Estimates, from a fitted model

For each compound: ML-estimated refractive index; ML-estimated formation enthalpy per atom [eV/atom]
CsYbO$_2$ = 1.91, -2.93
Sr2SnMo4Se6O28 = 2.01, -1.66
Ca$_2$IO$_4$V = 2.02, -2.79
Zn$_{0.063}$Zr$_{0.0605}$Hf$_{0.0025}$Al$_{0.874}$N [P6$_3$mc] = 2.19, -1.57
SmYO$_3$ = 2.02, -3.87
TbYO3 = 1.98, -3.89
Ti$_3$Ga$_4$S$_{12}$ = 2.79, -1.14
Rb$_2$NiS$_{0.4}$W$_{1.6}$O$_{14}$H$_{12}$ = 1.62, -1.43
CuSrFe4O8 = 2.36, -1.83
YbGaO$_3$ [Pnma] = 2.04, -3.02
ordered Sr$_{0.5}$Ca$_{0.5}$GeO$_3$ = 1.79, -2.65
Li3DySi2O7 = 1.67, -3.10
CBr3 = 1.96, 0.00
N$_{1.96}$O$_{0.04}$ = 1.31, 0.16
Pb$_{0.88}$Cd$_{0.12}$F$_2$ = 1.78, -2.34
FeSiBO$_5$ [P3$_1$] = 1.85, -2.51
SrSe$_2$H$_2$O$_8$ = 1.64, -1.40
Pb$_2$CBr$_2$N$_3$ [P4/mbm] = 2.40, -0.08
CuGa0.96In0.04Se2 = 2.93, -0.58
Sr$_5$Fe$_3$H$_{19}$ = 1.99, -0.48
KBaAlF$_6$ = 1.42, -3.89
BeAlAgHg$_3$Te$_6$ = 3.31, -0.31
Ca$_{0.9}$Ge$_{0.1}$S = 2.25, -2.23
K$_4$Fe$_2$O$_5$ = 1.80, -1.74